Output of a DFT surrogate for known or invented materials.

ML-DFT (r2SCAN) gives a neutral As monovacancy (v_As) in AsVO₅ [Pnma] (under arsenic-rich conditions) an unrelaxed E_form of 13.7 eV.

ML-DFT (r2SCAN) gives a neutral N vacancy in Mo2In2N [P63/mmc] (N-rich) an unrelaxed E_form of 2.73 eV.

ML-DFT (r2SCAN) predicts that a neutral Mg vacancy in Mg2SiS4 [Pnma] (Mg-rich) has an unrelaxed E_form of 6.4 eV.

ML-DFT (r2SCAN) gives a neutral Ca vacancy in CaAgSi [P-6m2] (Ca-rich) an unrelaxed E_form of 3.30 eV.

ML-DFT (r2SCAN) predicts that a neutral Si monovacancy (V_Si) in HfMo₂Si₂ (hafnium molybdenum silicide) [I4/mmm] (under silicon-rich conditions) has an unrelaxed E_form of 3.34 eV.

ML-DFT (r2SCAN) gives a neutral B monovacancy (V_B) in dimolybdenum boride (Mo₂B) [P3̄1m] (under boron-rich conditions) an unrelaxed E_form of 2.04 eV.

ML-DFT (r2SCAN) gives a neutral Re monovacancy (V_Re) in intermetallic ReAl₁₂ [Im3̄] (under rhenium-rich conditions) an unrelaxed E_form of 3.03 eV.

ML-DFT (r2SCAN) gives a neutral O monovacancy (V_O) in platinous oxide (PtO) [P4₂/mmc] (under oxygen-rich conditions) an unrelaxed E_form of 3.62 eV.